Approximate values: calculated results with some random noise added.

At the approximate r2SCAN level, the E_seg (relative to bulk In0.5Ga0.5P) for Sc in place of Ga or In at the interface of In0.5Ga0.5P on GaAs(001) (0.78×10¹⁴ per cm²) is 0.22 eV.
The entry for a film of Ca2SiO4(010) on YTaO4(001) records the approximate r2SCAN+rVV10 with HSE06 band edges valence band offset ΔE_v (positive if lower in the substrate) as about 1.15 eV.
For the N-C pair (N_i–C_i) in diamond cubic elemental silicon, we find the approximate HSE06 binding energy E_b (positive means attraction) for neutral defects to be 2.75 eV.
Here the Gibbs energy of GB segregation for Ir in Cu at 750 K is given by approximate r2SCAN as about -0.23 eV.
With approximate HSE06, the binding energy E_b (positive means attraction) for neutral defects for the Bi-Bi pair (Bi_Si–Bi_Si) in diamond cubic elemental silicon (#227) is 0.11 eV.
Next is C on N's site next to C on N's site in wurtzite AlN (P63mc), where approximate HSE06 puts the metastable (2+/+) defect level below the bottom of the conduction band at 4.01 eV.
At the approximate HSE06 level, the (2-/3-) defect level below the bottom of the conduction band for the Ga-C pair (Ga_Si–C_O) in α-quartz silicon(IV) oxide (#154) (remark: C_O–Ga_Si(-3) may not be converged; C_O–Ga_Si can rearrange into a lower defect) is 1.13 eV.
Result for the In0.125Al0.125Ga0.75As0.125P0.875/GaAs heterojunction on a (110) GaAs substrate, approximate HSE06 with spin–orbit coupling level, conduction band offset ΔE_c (positive if lower in the first layer): -0.6 eV.
